Estimates for ideal, clean interfaces

compound & theory & remark & result \\
\hline
film of tetragonal CdZnTe$_{2}$(112) [zincblende (110)] on tetragonal InGaSb$_{2}$(100) [zincblende (110)] & surrogate r²SCAN+rVV10 & - & work of interfacial separation 0.98 J/m² \\
film of cubic TmAu(111) on cubic LaB$_{6}$(111) & surrogate r²SCAN+rVV10 & - & work of interfacial separation 2.06 J/m² \\
Ce(001) on SiO2(110) (rutile structure) & surrogate r²SCAN+rVV10 & this method failed a lab check: a work of adhesion's change between two substrates & work of separation (WoS) 1.89 J/m² \\
P63/mmc WSe2(0001) on P-43m Cu3NbSe4(110) & surrogate r²SCAN+rVV10 & - & work of interfacial separation 0.37 J/m² \\